Estimated by a model fitted to DFT

Q: What does estimated HSE06 hybrid DFT give for a defect pair of Sb on the Al site and P on the Al site (SbAl–PAl) in theta-alumina?
A: The complex binding energy for neutral pair from neutral constituents (positive if bound) is 0.87 eV.

Task: estimate the estimated HSE06 hybrid DFT result for a defect pair of Ti on the Zn site and Cl on the O site (TiZn–ClO) in B4 zinc oxide.
Answer: complex binding energy for n-type limit, EF = Ec (positive if bound) -0.77 eV